compound; theory; unrelaxed work of separation W_sep [J m⁻²]
HfSe₂ monolayer contacted by Pt₃Sn(111); ML-r2SCAN+rVV10; 0.8
WSi₂N₄ monolayer contacted by Td-WTe₂; ML-r2SCAN+rVV10; 0.3
SnSe monolayer contacted by Ta₂Se; ML-r2SCAN+rVV10; 0.4
MoSe₂ monolayer contacted by Cu(110); ML-r2SCAN+rVV10; 1.0
HfSe₂ monolayer contacted by Re(0001); ML-r2SCAN+rVV10; 1.2
h-BN monolayer contacted by Ti(10-11); ML-r2SCAN+rVV10; 1.9
TiS₃ monolayer contacted by Ni(111); ML-r2SCAN+rVV10; 2.3
MoS₂ monolayer contacted by Bi(0001); ML-r2SCAN+rVV10; 0.3
monolayer MoSi2N4 on TiC(100); ML-r2SCAN+rVV10; 0.4
α-In₂Se₃ monolayer (octahedral In down) contacted by Cu(100); ML-r2SCAN+rVV10; 1.6
monolayer SnSe on Sc(10-10); ML-r2SCAN+rVV10; 4.3
PtS₂ monolayer contacted by NiSi₂(111); ML-r2SCAN+rVV10; 0.7
Bi₂Te₃ monolayer contacted by Pb(111); ML-r2SCAN+rVV10; 0.4
GaS monolayer contacted by VTe₂; ML-r2SCAN+rVV10; 0.3
MoSi₂N₄ monolayer contacted by Tl(0001); ML-r2SCAN+rVV10; 0.3
monolayer WSSe (Se side down) on TiN(100); ML-r2SCAN+rVV10; 0.6